Surrogate-model predictions

estimated hybrid DFT (HSE06) gives a Liᵢ-P_O pair in monoclinic hafnium(IV) oxide (remark: shallow levels aren't counted) a (+8/+6) thermodynamic transition level above the valence band edge of 1 eV.

surrogate hybrid DFT (HSE06) predicts that a Na_Zn-C_O pair in B4 zinc monoxide (remark: shallow levels aren't counted) has a (+4/+3) thermodynamic transition level below the conduction band edge of 1.76 eV.

ML-hybrid DFT (HSE06) gives a V_O-I_O pair in zircon-type hafnium(IV) silicate an E_bind ((I_O–V_O)[+1] formed from I_O[+1] + V_O[0], isolated defects minus complex) of 1.19 eV.

ML-estimated hybrid DFT (HSE06) predicts that Sr on Zr's site next to interstitial O in monoclinic ZrO2 [P21/c] has an E_bind ((Sr_Zr–Oᵢ)[+1] formed from Sr_Zr[0] + Oᵢ[+1], isolated defects minus complex) of 1.37 eV.

ML-predicted hybrid DFT (HSE06) predicts that vanadium in an interstitial position paired with sulfur on the oxygen site in beta-gallium sesquioxide [C2/m, no. 12] has an E_bind ((S_O–vanadiumᵢ)[+1] formed from S_O[0] + vanadiumᵢ[+1], isolated defects minus complex) of 0.08 eV.

surrogate hybrid DFT (HSE06) gives K on Be's site next to Sb on Be's site in wurtzite BeO [P63mc] (remark: shallow levels aren't counted) a (+2/0) thermodynamic transition level above the valence band edge of 3.72 eV.

ML-hybrid DFT (HSE06) predicts that Hf on Al's site next to interstitial Fe in alpha-Al2O3 [R-3c] has an E_bind ((Hf_Al–Feᵢ)[-2] formed from Hf_Al[-2] + Feᵢ[0], isolated defects minus complex) of 1.35 eV.

surrogate DFT (r2SCAN) predicts that vacancy-assisted diffusion of substitutional lanthanum on silver sites in metallic silver [Fm-3m, no. 225] (fcc) has a migration barrier of 0.91 eV.

ML-predicted hybrid DFT (HSE06) gives a Mo_Y-K_Y pair in cubic yttrium sesquioxide (remark: shallow levels aren't counted) a (-2/-3) thermodynamic transition level below the conduction band edge of 0.08 eV.

ML-DFT (r2SCAN) predicts that ruthenium hopping between interstitial positions in carbon [Fd-3m, no. 227] (diamond-cubic, q = +2) has a migration barrier of 3.61 eV.

surrogate DFT (r2SCAN) gives Pd migration by the vacancy mechanism in TaC [Fm-3m] (rock-salt, on Ta's site, paired with a vacancy of Ta) a migration barrier of 4.28 eV.

ML-predicted hybrid DFT (HSE06) gives a Siᵢ-Nᵢ pair in elemental silicon-I an E_bind (E_F at the CBM, isolated defects minus complex) of 2.75 eV.

surrogate hybrid DFT (HSE06) predicts that As on Mo's site next to a vacancy of S in 2H-MoS2 [P63/mmc] (remark: shallow levels aren't counted) has a (-1/-2) thermodynamic transition level above the valence band edge of 1.43 eV.

ML-hybrid DFT (HSE06) gives an Y_Ca-Ga_F pair in fluorite calcium difluoride an E_bind ((Ga_F–Y_Ca)[0] formed from Ga_F[-1] + Y_Ca[+1], isolated defects minus complex) of 1.15 eV.

ML-hybrid DFT (HSE06) gives a Fᵢ-Ga_C pair in 4H-carborundum an E_bind (neutral pair from neutral constituents, isolated defects minus complex) of 2.29 eV.

estimated hybrid DFT (HSE06) predicts that a Hᵢ-Feᵢ pair in zinc blende gallium monoarsenide [F-43m, no. 216] has an E_bind ((Feᵢ–Hᵢ)[-1] formed from Feᵢ[0] + Hᵢ[-1], isolated defects minus complex) of 0.53 eV.

ML-estimated hybrid DFT (HSE06) gives Mo on B's site next to O on N's site in BN [F-43m] an E_bind (E_F at the CBM, isolated defects minus complex) of 3.14 eV.

ML-hybrid DFT (HSE06) gives an I_N-Hf_Si pair in beta-trisilicon tetranitride (remark: shallow levels aren't counted) a (-1/-2) thermodynamic transition level above the valence band edge of 4.86 eV.

ML-estimated hybrid DFT (HSE06) gives N on O's site next to W on Ga's site in InGaZnO4 [P2/m] (an ordered alloy) an E_bind (neutral pair from neutral constituents, isolated defects minus complex) of 1.92 eV.

surrogate hybrid DFT (HSE06) predicts that a Hᵢ-Mo_In pair in cubic diindium trioxide (remark: shallow levels aren't counted) has a (+2/+1) thermodynamic transition level above the valence band edge of 2.59 eV.

surrogate hybrid DFT (HSE06) predicts that a Gaᵢ-As_Ga pair in wurtzite gallium mononitride has an E_bind (neutral pair from neutral constituents, isolated defects minus complex) of 1.84 eV.

ML-predicted hybrid DFT (HSE06) predicts that a Ni_Si-As_Si pair in zinc blende SiGe (ordered alloy) (remark: shallow levels aren't counted) has a (0/-1) thermodynamic transition level above the valence band edge of 0.66 eV.

ML-estimated hybrid DFT (HSE06) predicts that an Oᵢ-K_Si pair in alpha-quartz silicon(IV) oxide (remark: shallow levels aren't counted) has a (-1/-2) thermodynamic transition level above the valence band edge of 3.73 eV.

surrogate hybrid DFT (HSE06) gives F on O's site next to I on O's site in Si2N2O [Cmc21] an E_bind ((F_O–I_O)[0] formed from F_O[-1] + I_O[+1], isolated defects minus complex) of 1.23 eV.